Surrogate-model predictions

Q: What does ML-HSE06 give for Ge on B's site next to Y on B's site in zinc-blende BAs?
A: The binding energy (attraction positive) for Ge_B(+1) + Y_B(0) → Ge_B–Y_B(+1) is -0.13 eV.

Task: estimate the ML-predicted HSE06 result for F at an interstitial site in the first coordination shell of Sn on the Zr sublattice in monoclinic ZrO2.
Answer: binding energy (positive if they attract) (Sn_Zr(0) + F_i(-1) → Sn_Zr–F_i(-1)) 0.09 eV

Q: What does ML-HSE06 give for the Si_Ga substitutional defect directly beside W substituting for Ga in beta-Ga2O3 [C2/m]?
A: The pair binding energy at total charge +4 is -0.83 eV.

Task: estimate the ML-estimated HSE06 result for As on La's site next to Li on La's site in rhombohedral LaAlO3.
Answer: binding energy (positive if they attract) (between neutral defects) 4.45 eV